These calculated values have been blurred a little, so none is exact

According to approximate HSE06, the 1NN complex of Ga at a site normally held by Si with the C_O substitutional defect in α-quartz SiO2 (P3221) (remark: C_O–Ga_Si(+3) can rearrange into a lower defect; C_O–Ga_Si(+3) may not be converged; C_O–Ga_Si can rearrange into a lower defect; the host may rearrange around C_O–Ga_Si(+3)) has a complex binding energy, C_O(+2) + Ga_Si(+1) → C_O–Ga_Si(+3) of 5.77 eV.
According to approximate HSE06, a complex of Al on the Zn sublattice and Al on the Zn sublattice at nearest-neighbour separation in sphalerite (ZnS) has a charge-neutral pair binding energy of 0.51 eV.
According to approximate HSE06, the nearest-neighbour configuration of the N vacancy and Ti substituting for Si in beta-Si3N4 has a thermodynamic -1/-2 level above the valence band of 4.03 eV.
At the approximate HSE06 level, a nearest-neighbor pair of Si substituting for Al and F in place of one O atom in rhombohedral perovskite LaAlO3 (remark: at or just beyond a band edge in HSE06) shows a distance of the +2/0 level below the conduction band of -0.48 eV.
According to approximate HSE06, a vacancy of Si next to interstitial O in 4H-SiC (remark: v_Si–O_i(0) can rearrange into a lower defect; v_Si–O_i can rearrange into a lower defect; v_Si can rearrange into a lower defect) has a binding energy of the neutral pair of 3.65 eV.
At the approximate HSE06 level, a S_O substitution next to a S_O substitution in monoclinic HfO2 (P21/c) (remark: a level of S_O–S_O may be missing) shows a fixed-charge binding energy for S_O(+2) + S_O(+2) → S_O–S_O(+4) of 0.83 eV.
At the approximate r2SCAN level, Re_Ir bound to a nearest-neighbour Ir vacancy in Ir (Fm-3m) (fcc) shows an energy barrier for diffusion (excluding formation) (in all three dimensions) of 3.68 eV.
At the approximate HSE06 level, an empty In lattice site with Sn on the In sublattice as its nearest neighbour in zinc-blende InP (F-43m) (remark: Sn_In–v_In(+1) can rearrange into a lower defect; Sn_In–v_In(0) can rearrange into a lower defect; Sn_In–v_In can rearrange into a lower defect) shows a ε(+1/0) referenced to the valence band edge of 0.01 eV.